Estimated by a model fitted to DFT

Pt migration by the interstitial mechanism in GeO2 (P42/mnm) (rutile, charge 0) was studied in surrogate r2SCAN meta-GGA, where its migration barrier equals 0.78 eV. P migration by the interstitial mechanism in GaAs (F-43m) (zinc-blende, charge +3) was studied in estimated HSE06 hybrid DFT, where its migration barrier equals 1.41 eV. Within ML-predicted HSE06 hybrid DFT, Co migration by the interstitial mechanism in AlAs (F-43m) (zinc-blende, charge 0) is found to have a migration barrier of 0.43 eV. Within estimated r2SCAN meta-GGA, Nb migration by the vacancy mechanism in SiC (P63mc) (4H, on Si's site, paired with a vacancy of Si, charge -1) is found to have a migration barrier of 4.62 eV.